# Approximate values from a learned model (not first-principles results)

With ML-r²SCAN+rVV10, against HSE06's band edges, we obtain for interstitial hydrogen in GaS in No. 160 a depth of the deepest CTL from the closest band edge of 1.08 eV.

With ML-r²SCAN, against HSE06's band edges, we obtain for a substitutional cobalt impurity at the magnesium site in MgSb2 in No. 15 a depth of the deepest CTL from the closest band edge of 0.292 eV.

With ML-r²SCAN, against HSE06's band edges, we obtain for Sn on Sb's site in Gd3SbO6 in R-3 a depth of the deepest CTL from the closest band edge of 1.13 eV.

Calculations on Mg on Lu's site in Lu3ScS6 in R3 with ML-r²SCAN, against HSE06's band edges yield a depth of the deepest CTL from the closest band edge of 0.453 eV.

Calculations on a substitutional germanium impurity at the arsenic site in Be2AsBr in No. 122 with ML-r²SCAN+rVV10, against HSE06's band edges yield a depth of the deepest CTL from the closest band edge of 1.23 eV.

Calculations on a substitutional lithium impurity at the magnesium site in ordered Mg0.5Zn0.5Se in No. 115 with ML-r²SCAN+rVV10, against HSE06's band edges yield a depth of the deepest CTL from the closest band edge of 0.58 eV.

With ML-r²SCAN, against HSE06's band edges, we obtain for interstitial carbon in MgMo2O7 in No. 14 a depth of the deepest CTL from the closest band edge of 2.23 eV.

Calculations on Sb on Te's site in In4GeTe4 in Pa-3 with ML-r²SCAN, against HSE06's band edges yield a depth of the deepest CTL from the closest band edge of 0.388 eV.

Calculations on a substitutional beryllium impurity at the aluminum site in Al2O3 in No. 4 with ML-r²SCAN+rVV10, against HSE06's band edges yield a depth of the deepest CTL from the closest band edge of 2.10 eV.

With ML-r²SCAN, against HSE06's band edges, we obtain for N vacancy in Zn2InVN4 in Pbca a depth of the deepest CTL from the closest band edge of 0.84 eV.

With ML-r²SCAN, against HSE06's band edges, we obtain for a substitutional silicon impurity at the vanadium site in V3Zn3S7O3 in No. 149 a depth of the deepest CTL from the closest band edge of 0.489 eV.

Calculations on a substitutional antimony impurity at the oxygen site in In6WO12 in No. 148 with ML-r²SCAN, against HSE06's band edges yield a depth of the deepest CTL from the closest band edge of 1.03 eV.

Calculations on a substitutional thallium impurity at the lead site in ZrTi7Pb4O24 in No. 2 with ML-r²SCAN, against HSE06's band edges yield a depth of the deepest CTL from the closest band edge of 0.75 eV.

With ML-r²SCAN, against HSE06's band edges, we obtain for interstitial N in HfZr3O8 in I-42m a depth of the deepest CTL from the closest band edge of 2.71 eV.

With ML-r²SCAN, against HSE06's band edges, we obtain for a substitutional nitrogen impurity at the oxygen site in NaKSc2O4 in No. 59 a depth of the deepest CTL from the closest band edge of 2.06 eV.

Calculations on V on Ge's site in Ni2GeO3 in Cc with ML-r²SCAN, against HSE06's band edges yield a depth of the deepest CTL from the closest band edge of 0.80 eV.

Calculations on interstitial sodium in Pb4Zr3TiO12 in No. 107 with ML-r²SCAN, against HSE06's band edges yield a depth of the deepest CTL from the closest band edge of 0.320 eV.

With ML-r²SCAN+rVV10, against HSE06's band edges, we obtain for a substitutional tungsten impurity at the tin site in MgSnAsP in No. 24 a depth of the deepest CTL from the closest band edge of 0.61 eV.

Calculations on a substitutional phosphorus impurity at the sulfur site in BiS2 in No. 12 with ML-r²SCAN+rVV10, against HSE06's band edges yield a depth of the deepest CTL from the closest band edge of 0.62 eV.

With ML-r²SCAN, against HSE06's band edges, we obtain for interstitial phosphorus in Sc2Si2O7 in No. 12 a depth of the deepest CTL from the closest band edge of 3.11 eV.

Calculations on interstitial hydrogen in Sc4Hf3O12 in No. 2 with ML-r²SCAN, against HSE06's band edges yield a depth of the deepest CTL from the closest band edge of 2.02 eV.

With ML-r²SCAN+rVV10, against HSE06's band edges, we obtain for Pd on Ag's site in Ag2CdGeTeSe3 in Cm a depth of the deepest CTL from the closest band edge of 0.225 eV.

With ML-r²SCAN+rVV10, against HSE06's band edges, we obtain for Sr on In's site in In2CI8 in C2/m a depth of the deepest CTL from the closest band edge of 0.99 eV.

With ML-r²SCAN, against HSE06's band edges, we obtain for a substitutional carbon impurity at the nitrogen site in Li3Ga7Ge6N16 in No. 173 a depth of the deepest CTL from the closest band edge of 1.18 eV.

Calculations on interstitial hydrogen in TiPtSi in No. 216 with ML-r²SCAN+rVV10, against HSE06's band edges yield a depth of the deepest CTL from the closest band edge of 0.55 eV.

Calculations on O vacancy in NiMoO4 in C2/m with ML-r²SCAN, against HSE06's band edges yield a depth of the deepest CTL from the closest band edge of 1.50 eV.

With ML-r²SCAN, against HSE06's band edges, we obtain for In on Ca's site in CaAl2O4 in Pnma a depth of the deepest CTL from the closest band edge of 1.98 eV.

With ML-r²SCAN, against HSE06's band edges, we obtain for interstitial nickel in Cu2In2SeS3 in No. 5 a depth of the deepest CTL from the closest band edge of 0.313 eV.

Calculations on a substitutional cobalt impurity at the germanium site in KGe2P3 in No. 15 with ML-r²SCAN, against HSE06's band edges yield a depth of the deepest CTL from the closest band edge of 0.64 eV.

With ML-r²SCAN, against HSE06's band edges, we obtain for interstitial hydrogen in BeSiAs2 in No. 26 a depth of the deepest CTL from the closest band edge of 0.51 eV.

With ML-r²SCAN, against HSE06's band edges, we obtain for C on S's site in Er2ZnS4 in Pnma (remark: 4f levels left out) a depth of the deepest CTL from the closest band edge of 1.32 eV.

Calculations on interstitial chlorine in ordered Sb2Se0.75S2.25 in No. 2 with ML-r²SCAN+rVV10, against HSE06's band edges yield a depth of the deepest CTL from the closest band edge of 0.61 eV.